Rough figures, taken from calculations and perturbed at random

Formula; Space group; Case; Functional; Remark; Result
cubic GaAs; -; Te_As–V_As center; approximate HSE06; "the host may rearrange around Te_As–v_As(0); Te_As–v_As can rearrange into a lower defect; v_As can rearrange into a lower defect"; pairing energy (positive if bound) for E_F = E_v + E_g/2 0.23 eV
baddeleyite-type HfO2; -; V_Hf–V_O center; approximate HSE06; "the host may rearrange around v_Hf–v_O(0); the host may rearrange around v_Hf(0)"; pairing energy (positive if bound) for neutral defects 6.18 eV
β-SiC; -; O_C–P_Si center; approximate HSE06; -; pairing energy (positive if bound) for O_C[0] + P_Si[+] → (O_C–P_Si)[+] 1.33 eV
HfZrO4; Pc; W on Hf's site next to Y on Hf's site, an ordered alloy; approximate HSE06; -; pairing energy (positive if bound) for W_Hf[+] + Y_Hf[-] → (W_Hf–Y_Hf)[0] 0.43 eV
diamond-cubic Ge; Fd-3m; C on Ge's site next to interstitial F; approximate HSE06; -; pairing energy (positive if bound) for neutral defects 0 eV
β-Si3N4; -; Ge_Si–Ge_Si center; approximate HSE06; -; pairing energy (positive if bound) for p-type limit, E_F = E_v 0.07 eV
quartz (SiO2); P3_221, no. 154; Zr_Si–O_i center; approximate HSE06; -; pairing energy (positive if bound) for E_F = E_v + E_g/2 0.37 eV
α-Al2O3; R-3c, no. 167; Ca_Al–N_O center; approximate HSE06; -; pairing energy (positive if bound) for E_F = E_v + E_g/2 -0.87 eV
hexagonal BN; -; Be_B–V_B center; approximate HSE06; "Be_B–v_B can rearrange into a lower defect; v_B can rearrange into a lower defect"; pairing energy (positive if bound) for Be_B[-] + V_B[0] → (Be_B–V_B)[-] 0.98 eV
wurtzite AlN; -; Ga_Al–Ti_Al center; approximate HSE06; -; pairing energy (positive if bound) for Ga_Al[0] + Ti_Al[-] → (Ga_Al–Ti_Al)[-] 0.02 eV
C; Fd-3m; Sn on C's site next to a vacancy of C; approximate HSE06; -; pairing energy (positive if bound) for Sn_C[0] + V_C[0] → (Sn_C–V_C)[0] 9.68 eV
diamond cubic Si; -; Au_Si–P_Si center; approximate HSE06; -; pairing energy (positive if bound) for E_F = E_v + E_g/2 0.96 eV
monoclinic InGaZnO4; P2/m, no. 10; Al_Ga–N_O center, an ordered alloy; approximate HSE06; -; pairing energy (positive if bound) for neutral defects -0.23 eV
monoclinic ZrO2; -; Y_Zr–H_i center; approximate HSE06; -; pairing energy (positive if bound) for neutral defects 4.63 eV
2H-WSe2; P63/mmc; N on Se's site next to Nb on W's site; approximate HSE06; -; pairing energy (positive if bound) for N_Se[-] + Nb_W[-] → (N_Se–Nb_W)[2-] -0.46 eV
wurtzite GaN; -; Al_Ga–Sc_Ga center; approximate HSE06; -; pairing energy (positive if bound) for Al_Ga[0] + Sc_Ga[0] → (Al_Ga–Sc_Ga)[0] 0.04 eV
tetragonal SrTiO3; I4/mcm; Na on Sr's site next to a vacancy of Sr; approximate HSE06; "sensitive to the host's soft mode; the perfect host can distort, which the reference lacks; the host may rearrange around Na_Sr–v_Sr(0); the host may rearrange around v_Sr(0)"; pairing energy (positive if bound) for Na_Sr[-] + V_Sr[0] + h⁺ → (Na_Sr–V_Sr)[0] 0.46 eV
periclase (MgO); -; B_Mg–Li_Mg center; approximate HSE06; -; pairing energy (positive if bound) for B_Mg[+] + Li_Mg[-] → (B_Mg–Li_Mg)[0] 1.1 eV
rutile GeO2; P4_2/mnm, no. 136; F_O–Ga_Ge center; approximate HSE06; -; pairing energy (positive if bound) for F_O[+] + Ga_Ge[-] → (F_O–Ga_Ge)[0] 0.86 eV
zinc-blende CdTe; F-43m, no. 216; Cl_Te–V_Cd center; approximate HSE06; -; pairing energy (positive if bound) for Cl_Te[+] + V_Cd[0] → (Cl_Te–V_Cd)[+] 0.55 eV
wurtzite ZnO; P6_3mc, no. 186; Ag_Zn–V_O center; approximate HSE06; -; pairing energy (positive if bound) for Ag_Zn[-] + V_O[0] → (Ag_Zn–V_O)[-] 1.61 eV
tetragonal HfSiO4; I4_1/amd, no. 141; V_O–V_O center; approximate HSE06; -; pairing energy (positive if bound) for V_O[2-] + V_O[2-] → (V_O–V_O)[4-] -0.14 eV
Si2N2O; Cmc21; C on N's site next to a vacancy of N; approximate HSE06; "C_N–v_N can rearrange into a lower defect; v_N(0) can rearrange into a lower defect; v_N can rearrange into a lower defect"; pairing energy (positive if bound) for C_N[-] + V_N[0] → (C_N–V_N)[-] 0.5 eV
zinc-blende InP; -; O_P–P_In center; approximate HSE06; -; pairing energy (positive if bound) for O_P[+] + P_In[2+] → (O_P–P_In)[3+] 0.28 eV